Estimates from a network trained on simulations for known or invented materials (not first-principles results):

With an ML model of a learned potential, we obtain for amorphous Si39Se61 a density (d) of 3.03 g cm⁻³.
With an ML model of a learned potential, we obtain for a-Si0.77Ti0.16Al0.07O1.09N0.59 a density (d) of 2.75 g cm⁻³.
Calculations on a-SiO2-Ta2O5-Al2O3 (molar ratio 75:15:10) with an ML model of a learned potential yield a density (d) of 3.41 g cm⁻³.
With an ML model of a learned potential, we obtain for a-Se37Sb35Ge14Ga14 a density (d) of 5.28 g cm⁻³.
Calculations on a-Se61Sb21Ge18 with an ML model of a learned potential yield a density (d) of 4.59 g cm⁻³.
Calculations on a-SiO2-Ta2O5-Al2O3-SrO (molar ratio 60.5:22.4:9.2:7.9) with an ML model of a learned potential yield a density (d) of 4.13 g cm⁻³.
With an ML model of a learned potential, we obtain for a-Sr0.66Si0.3Ta0.04O0.77N0.4 a density (d) of 4.24 g cm⁻³.
With an ML model of a learned potential, we obtain for a-Si0.54Y0.28Al0.18O1.33N0.29 a density (d) of 3.41 g cm⁻³.
Calculations on amorphous Si39Sr39Ta22 oxynitride with 10% N with an ML model of a learned potential yield a density (d) of 4.63 g cm⁻³.
Calculations on a-Al2O3-SiO2-La2O3 (molar ratio 29.8:47.3:22.9) with an ML model of a learned potential yield a density (d) of 3.91 g cm⁻³.
Calculations on amorphous Si46Y43Mg11 oxide with an ML model of a learned potential yield a density (d) of 3.77 g cm⁻³.
Calculations on a-GeO2-Y2O3 (molar ratio 88.3:11.7) with an ML model of a learned potential yield a density (d) of 3.82 g cm⁻³.